ML-r2SCAN with HSE06 band edges predicts that an As substitutional on Se in Cu$_2$CdSiTeSe$_3$ [Cm] (remark: further charges may be stable) has a transition level above valence band (+1/0) of 0.01 eV.
ML-r2SCAN+rVV10 with HSE06 band edges gives a Mg substitutional on Y in RbYS$_2$ [R$\bar{3}$m] (remark: further charges may be stable) a transition level above valence band (+1/0) of 0.58 eV.
ML-r2SCAN with HSE06 band edges predicts that a Fe substitutional on Li in ordered Na$_{0.75}$Li$_{0.25}$Al$_{0.75}$In$_{0.25}$O$_2$ [Cm] (remark: further charges may be stable) has a transition level above valence band (+1/0) of 4.28 eV.
ML-HSE06 gives Ga on the Co site in Ca$_2$GaCoSe$_5$ [Cmc2$_1$] (remark: further charges may be stable) a transition level above valence band (+1/0) of 0.32 eV.
ML-r2SCAN with HSE06 band edges gives a F substitutional on S in Nd$_{10}$S$_{19}$ [P4$_2$/n] (remark: further charges may be stable; 4f levels left out) a transition level above valence band (+1/0) of 1.18 eV.
ML-r2SCAN with HSE06 band edges predicts that a N substitutional on O in dicesium oxalate [P2$_1$/c] (remark: further charges may be stable) has a transition level above valence band (+1/0) of 2.52 eV.
ML-HSE06 gives Ca on the K site in CaKAsO$_4$ [Cmcm] (remark: further charges may be stable) a transition level above valence band (+1/0) of 5.06 eV.
ML-HSE06 predicts that a Sb substitutional on Sn in chalcopyrite BeSnN$_2$ (remark: further charges may be stable) has a transition level above valence band (+1/0) of 2.37 eV.
ML-HSE06 gives a H substitutional on Se in copper tungsten selenide [Pna2$_1$] (remark: further charges may be stable) a transition level above valence band (+1/0) of 0.71 eV.
ML-r2SCAN with HSE06 band edges predicts that a Nb substitutional on Ti in Sr$_2$Ti$_7$O$_{16}$ [R$\bar{3}$m] (remark: further charges may be stable) has a transition level above valence band (+1/0) of 3.66 eV.
ML-HSE06 predicts that an Au substitutional on O in baryte (barium sulphate) (remark: further charges may be stable) has a transition level above valence band (+1/0) of 3.35 eV.
ML-r2SCAN with HSE06 band edges gives F on O's site in LiCuO [I4/mmm] (remark: further charges may be stable) a transition level above valence band (+1/0) of 1.02 eV.